Estimated by a model fitted to DFT

Calculations on Ru(0001) on B-ended MgB2(10−14) (aluminium diboride structure) with estimated r²SCAN+rVV10 (remark: this method has passed no lab check, and failed one on pairs that react) yield a work of separation of 3.71 J/m².

Calculations on Fm-3m Co(110) on F-43m AlSb(110) with estimated r²SCAN+rVV10 (remark: this method failed a lab check: work of separation) yield a work of separation of 2.71 J/m².

With estimated r²SCAN+rVV10, we obtain for a film of Pd₁₃Te₃(100) on InBr(010) (remark: this method failed a lab check: work of separation) a work of separation of 1.43 J/m².

With estimated r²SCAN+rVV10, we obtain for a film of Au(110) on B(11-20) (remark: this method failed a lab check: work of separation) a work of separation of 2.74 J/m².

With estimated r²SCAN+rVV10, we obtain for a film of V(110) on NbSi₂(10-11) a work of separation of 4.6 J/m².

Calculations on a CuAu(101)/Ti-terminated Ti₃AlC₂(0001) stack with estimated r²SCAN+rVV10 (remark: this method has passed no lab check, and failed one on pairs that react) yield a work of separation of 3.97 J/m².

Calculations on La(111) on Al-ended Ti2AlN(0001) (211 MAX structure) with estimated r²SCAN+rVV10 (remark: this method has passed no lab check, and failed one on pairs that react) yield a work of separation of 2.35 J/m².

Calculations on P63/mmc K3Bi(0001) on I-42m Cu2ZnSiTe4(103) with estimated r²SCAN+rVV10 yield a work of separation of 0.8 J/m².

Calculations on a film of TiAl₃(112) on LaRh₂(110) with estimated r²SCAN+rVV10 yield a work of separation of 3.52 J/m².

Calculations on Pbam Y4C5(100) on Fm-3m Co2MnSi(110) with estimated r²SCAN+rVV10 yield a work of separation of 2.02 J/m².

Calculations on P21/m MoTe2(001) on P63/mcm Hf5Ge3(10-11) with estimated r²SCAN+rVV10 yield a work of separation of 1.56 J/m².

Calculations on a film of TiSi₂(001) [Fddd] on InAs(111)A with estimated r²SCAN+rVV10 (remark: this method failed a lab check: work of separation) yield a work of separation of 1.61 J/m².

Calculations on a film of Mg(10-11) on Pb(111) with estimated r²SCAN+rVV10 yield a work of separation of 1.22 J/m².

Calculations on a film of Ag₂F(10-10) on Ba₂ZnAs₂(110) with estimated r²SCAN+rVV10 (remark: this method failed a lab check: work of separation) yield a work of separation of 1.63 J/m².

With estimated r²SCAN+rVV10, we obtain for a film of AuSn₄(010) on RuAl(100) a work of separation of 4.12 J/m².

Calculations on a film of YSi(010) on FeRh(100) with estimated r²SCAN+rVV10 yield a work of separation of 2.91 J/m².

With estimated r²SCAN+rVV10, we obtain for AgMg(110) on Mo-ended Mo3Si(001) (A15 structure) (remark: this method has passed no lab check, and failed one on pairs that react) a work of separation of 2.3 J/m².

Calculations on a film of FePt(101) on CaCrO₄(100) with estimated r²SCAN+rVV10 (remark: this method failed a lab check: work of separation) yield a work of separation of 0.88 J/m².

With estimated r²SCAN+rVV10, we obtain for a film of BaS₃(001) on Ag₂O(100) a work of separation of 1.01 J/m².

Calculations on a film of SrHCl(001) on AgCuS(010) with estimated r²SCAN+rVV10 yield a work of separation of 0.37 J/m².

With estimated r²SCAN+rVV10, we obtain for a film of CeO₂(111) on hexagonal BN(0001) a work of separation of 0.37 J/m².

Calculations on a Sb(0001)/HfGeO₄(001) stack with estimated r²SCAN+rVV10 (remark: this method failed a lab check: a work of adhesion's change between two substrates) yield a work of separation of 0.29 J/m².

Calculations on a film of FePt(001) on BAs(110) with estimated r²SCAN+rVV10 (remark: this method failed a lab check: work of separation) yield a work of separation of 3.32 J/m².

Calculations on P42/m PdS(101) on F-43m YNiSb(110) with estimated r²SCAN+rVV10 yield a work of separation of 2.42 J/m².